Sr2LaAgSe4 (strontium lanthanum silver selenide) in #10
functional: ML-DFT-HSE06
predicted bandgap energy: 1.86 eV

Mg3Zn2Ag6Cl16 in P1
functional: ML-DFT-HSE06
predicted bandgap energy: 3.99 eV

ZrRh4Zn2Al in P4/mmm
functional: ML-DFT-HSE06
predicted bandgap energy: 0.00 eV

Sr3La3As3Se3S in #12
functional: ML-DFT-HSE06
predicted bandgap energy: 0.86 eV

Mn2PuO6 (manganese plutonium oxide) in #58
functional: ML-DFT-HSE06
predicted bandgap energy: 0.94 eV

Zr2Bi2N (zirconium bismuth nitride) in #164
functional: ML-DFT-HSE06
predicted bandgap energy: 0.00 eV

Mg3InN3 in Pnma
functional: ML-DFT-HSE06
predicted bandgap energy: 1.86 eV

arsenic oxychloride in #14
functional: ML-DFT-HSE06
predicted bandgap energy: 4.44 eV

Na8Li9Fe4O16 (sodium lithium iron oxide) in #1
functional: ML-DFT-HSE06
predicted bandgap energy: 1.84 eV

NiIrRu intermetallic in #146
functional: ML-DFT-HSE06
predicted bandgap energy: 0.00 eV

CuTeSe in #56
functional: ML-DFT-HSE06
predicted bandgap energy: 0.00 eV

Ag2TiV2Se6 (silver titanium vanadium selenide) in #12
functional: ML-DFT-HSE06
predicted bandgap energy: 0.71 eV

DyHo2Mn2Cd4O12 in P21/c
functional: ML-DFT-HSE06
remark: 4f levels left out
predicted bandgap energy: 2.18 eV

HfPb3O8 in P1
functional: ML-DD-r2SCANH with spin-orbit coupling
predicted bandgap energy: 1.69 eV

Sc2Al3Zn4Te3 (scandium aluminum zinc telluride) in #114
functional: ML-DFT-HSE06
predicted bandgap energy: 0.00 eV

distrontium iridium tetroxide in #139
functional: ML-DFT-HSE06
predicted bandgap energy: 0.00 eV

Cs7KNa8H16S16 in #2
functional: ML-HSE06+D3
predicted bandgap energy: 4.17 eV

PbGe2Te3 in #156
functional: ML-DFT-HSE06
predicted bandgap energy: 1.00 eV

La8BiIn7O24 (lanthanum bismuth indium oxide) in #2
functional: ML-DFT-HSE06
predicted bandgap energy: 3.74 eV

Mg2InO4 (magnesium indium oxide) in #1
functional: ML-DFT-HSE06
predicted bandgap energy: 3.09 eV

LiCuGaF6 (lithium copper gallium fluoride) in #102
functional: ML-DFT-HSE06
predicted bandgap energy: 4.48 eV

C5H16CrN2O4 in #2
functional: ML-DFT-HSE06
predicted bandgap energy: 4.76 eV

RbKSeO3 in #164
functional: ML-DFT-HSE06
predicted bandgap energy: 5.71 eV

WMoSe2O2 in #51
functional: ML-HSE06+D3
predicted bandgap energy: 1.25 eV

Ag4ZrS3(S2) in #12
functional: ML-GW (G0W0@r2SCAN)
predicted bandgap energy: 0.42 eV

CaW3O(PO4)3 in #67
functional: ML-DFT-HSE06
predicted bandgap energy: 1.29 eV

Rb4Nb2Si8O23 in #2
functional: ML-DFT-HSE06
predicted bandgap energy: 5.57 eV

Ag3SCl in #63
functional: ML-DFT-HSE06
predicted bandgap energy: 1.36 eV

Ca4HfTi3O12 (calcium hafnium titanium oxide) in #107
functional: ML-evGW0
predicted bandgap energy: 4.53 eV

C4H7BF2N2O2 in #14
functional: ML-DFT-HSE06
predicted bandgap energy: 5.57 eV

Mg2NbVO6 in R3
functional: an ML model of an optimally tuned hybrid
predicted bandgap energy: 2.57 eV

CaIn4SnS8 (calcium indium tin sulfide) in #160
functional: ML-DFT-HSE06
predicted bandgap energy: 0.00 eV